Estimated by a model fitted to DFT

| compound | space group | system | method | result |
|---|---|---|---|---|
| 2H-WSe2 | P63/mmc | Br on Se's site next to Nb on W's site | ML-predicted HSE06 | association energy for Br_Se(+1) + Nb_W(-1) → Br_Se–Nb_W(0) 0.58 eV |
| monoclinic HfO2 | P21/c | 1NN complex of the Cu_i defect with the Cu_i defect | ML-estimated HSE06 | neutral complex dissociation energy 1.31 eV |
| β-Ga2O3 | - | substitutional In on the Ga site with the Te-on-O substitution as its nearest neighbour | surrogate HSE06 | neutral-state association energy -0.04 eV |
| wurtzite GaN | - | 1NN complex of Ge occupying one Ga site with interstitial Cl | ML-estimated HSE06 | binding energy, neutral complex from neutral partners 1.22 eV |
| cassiterite (SnO2) | - | single Cu interstitial directly beside Si on the Sn sublattice | ML-predicted HSE06 | binding energy evaluated at mid-gap 0.81 eV |
| Hf0.5Zr0.5O2 in hafnia's polar orthorhombic form, with Hf and Zr in alternate (001) planes | - | interstitial Na as a nearest neighbour of a single K interstitial | surrogate HSE06 | association energy for K_i(+1) + Na_i(+1) → K_i–Na_i(+2) -0.05 eV |
| diamond cubic Si | Fd-3m | nearest-neighbor pair of lutetium substituting for silicon and carbon on the silicon site | ML-HSE06 | defect-pair binding energy for C_Si(0) + Lu_Si(0) → C_Si–Lu_Si(0) 1.05 eV |
| wurtzite BeO | - | first-neighbour pair formed by substitutional Nb on the Be site and Na at a site normally held by Be | estimated HSE06 | complex binding energy, Na_Be(-1) + Nb_Be(+3) → Na_Be–Nb_Be(+2) 1.87 eV |
| wurtzite AlN | P63mc | Be_Al-Nb_Al complex | estimated HSE06 | defect-pair binding energy for Be_Al(-1) + Nb_Al(0) → Be_Al–Nb_Al(-1) 0.21 eV |
| SiGe, ordered as zinc blende (the real alloy is random) | - | complex of one O atom in an interstitial position and F on the Ge sublattice at nearest-neighbour separation | surrogate HSE06 | defect-pair binding energy for F_Ge(+3) + O_i(0) → F_Ge–O_i(+3) 1.03 eV |
| 4H-SiC | P63mc | first-neighbour pair formed by substitutional Si on the C site and a single Co interstitial | surrogate HSE06 | binding energy, neutral complex from neutral partners 0.45 eV |
| In0.5Ga0.5As, with In and Ga in alternate (001) planes (the real alloy is mostly random) | - | O on As's site next to a vacancy of In | ML-predicted HSE06 | fixed-charge binding energy for O_As(+1) + v_In(-1) → O_As–v_In(0) 1.21 eV |
| zinc-blende GaAs | - | Cu atom occupying a Ga site beside a C_Ga substitution | ML-estimated HSE06 | complex binding energy for total charge 0 0.55 eV |
| β-Si3N4 | - | N on Si's site next to Re on Si's site | estimated HSE06 | binding energy of the -4 complex 1.33 eV |
| α-Al2O3 | - | complex of a single H interstitial and the Be-on-Al substitution at nearest-neighbour separation | surrogate HSE06 | binding energy (positive if they attract) (Be_Al(-1) + H_i(+1) → Be_Al–H_i(0)) 1.23 eV |
| anatase TiO2 | - | Al_Ti-Re_Ti complex | surrogate HSE06 | binding energy (positive if they attract) (Al_Ti(0) + Re_Ti(+3) → Al_Ti–Re_Ti(+3)) 0.12 eV |